Surrogate-model predictions

Within ML-estimated r2SCAN+rVV10, R-3m Sr3V2O8(0001) on P63mc BeO(0001)B is found to have a work of separation of 2.04 J/m².

Within ML-estimated r2SCAN+rVV10, Ba(110) on Al-ended AlB2(0001) (aluminium diboride structure) (remark: this method has passed no lab check, and failed one on pairs that react) is found to have a work of separation of 1.49 J/m².

Within ML-estimated r2SCAN+rVV10, TiO2(101) [P4_2/mnm]/SrSb2O6(10-11) is found to have a work of separation of 1.27 J/m².

ThSe(100)/WC(10-10) was studied in ML-estimated r2SCAN+rVV10, where its work of separation equals 3.7 J/m².

Within ML-estimated r2SCAN+rVV10, SiTe2(10-10)/Si(111) (remark: this method failed a lab check: work of separation) is found to have a work of separation of 1.77 J/m².

I4/mmm VNi3(001) on Pm-3m LaCd(100) was studied in ML-estimated r2SCAN+rVV10, where its work of separation equals 3.31 J/m².

Within ML-estimated r2SCAN+rVV10, LaSn3(110)/WC(11-20) is found to have a work of separation of 2.54 J/m².

Within ML-estimated r2SCAN+rVV10, CaMg2N2(0001)/OsAl2(101) is found to have a work of separation of 2.04 J/m².

cubic BN(110)/MgI2(0001) was studied in ML-estimated r2SCAN+rVV10, where its work of separation equals 0.29 J/m².

Within ML-estimated r2SCAN+rVV10, MgCu2(111)/AlPO4(0001) (remark: this method failed a lab check: work of separation) is found to have a work of separation of 2.2 J/m².

Within ML-estimated r2SCAN+rVV10, PtSe2(0001)/NbGa3(101) is found to have a work of separation of 1.18 J/m².

ZrTe3(001)/NbFeSb(100) was studied in ML-estimated r2SCAN+rVV10 (remark: this method failed a lab check: work of separation), where its work of separation equals 1.59 J/m².

Within ML-estimated r2SCAN+rVV10, PtSe2(0001)/ZrRh3(111) is found to have a work of separation of 2.1 J/m².

Within ML-estimated r2SCAN+rVV10, Ni(001) on a TaC(001) substrate (remark: this method has passed no lab check, and failed one on pairs that react) is found to have a work of separation of 3.45 J/m².

NdMg2(110)/NbSb2(20-1) was studied in ML-estimated r2SCAN+rVV10, where its work of separation equals 2.01 J/m².

Pnma LaLuO3(100) on Pna21 BiInO3(010) was studied in ML-estimated r2SCAN+rVV10, where its work of separation equals 2.27 J/m².

Pt(001) on a corundum-type In2O3(01−12) substrate was studied in ML-estimated r2SCAN+rVV10 (remark: this method failed a lab check: a work of adhesion's change between two substrates), where its work of separation equals 2.15 J/m².

Within ML-estimated r2SCAN+rVV10, Pa(101)/FeRh(110) is found to have a work of separation of 4.05 J/m².

Within ML-estimated r2SCAN+rVV10, I4/mmm In(101) on Pm-3m SrTl(111) is found to have a work of separation of 1.29 J/m².

PbS(111)/Ar(111) was studied in ML-estimated r2SCAN+rVV10, where its work of separation equals 0.13 J/m².

Within ML-estimated r2SCAN+rVV10, TiSb2(112)/CoSi(111) is found to have a work of separation of 2.49 J/m².

Within ML-estimated r2SCAN+rVV10, MoP(0001)/Ca2SnO4(010) (remark: this method failed a lab check: work of separation) is found to have a work of separation of 3.65 J/m².

Within ML-estimated r2SCAN+rVV10, Fm-3m Ca(100) on Pm-3m SrTl(100) is found to have a work of separation of 1.95 J/m².

Within ML-estimated r2SCAN+rVV10, V3Si(110)/hexagonal CdS(11-20) (remark: this method failed a lab check: work of separation) is found to have a work of separation of 2.7 J/m².